Estimates, from a fitted model

compound | ML-estimated low-frequency dielectric constant
Mg4Sb2O9: 9
AlTe: 10
As3Ca3ClLi4O12: 9
La2O9Pb2Si: 17
Ca0.88Sr0.12MnO3 (calcium strontium manganese oxide): 38
CaLa2NiO5: 26
LiTaZnO4 (lithium tantalum zinc oxide): 15
Cs0.1K0.9ReO4 (cesium potassium rhenium oxide): 5.2
SnBaGe3S9: 10
tetragonal MgNiF4 (magnesium nickel fluoride) (I4/mcm): 5.0
SrCa6As0.3P3.7O17: 10
Sr1.72Ba0.28ZnGe2O7: 9
Na0.75Cu0.1Co0.9O2 (sodium copper cobalt oxide): 10
YMgO3 (yttrium magnesium oxide): 15
F-43m TmHO: 13
Ca1.01AgP0.7Sb0.3: 20